According to ML-r2SCAN on a learned potential's paths, vacancy-mediated Cu self-diffusion in CuCrO4 (cupric chromate) [P-1, triclinic] (ion charge: 2, path: the easiest) has a migration barrier of 1.22 eV.

At the ML-r2SCAN+rVV10 with HSE06 band edges level, the FeAl6 (100) (Cmcm)/SrSi6N8 (100) (Imm2) interface (remark: this method failed a lab check) shows an electron barrier of 1.57 eV.

According to ML-r2SCAN, Mn2TaMg(001) surface [Cmcm, orthorhombic] has a work function of 4.08 eV.

At the ML-r2SCAN with HSE06 band edges level, Ga substituting for Sc (Ga_Sc) in AgScSe2 [P-3m1, trigonal] (at the defect's most favorable μ limit) (remark: further charges may be stable) shows a formation energy with Fermi level in mid gap of 0.74 eV.